Surrogate-model predictions

alpha-aluminium oxide [R-3c], Co(i)–N(O) pair by ML-predicted HSE06 => Eb (isolated defects minus complex) for neutral defects 4.78 eV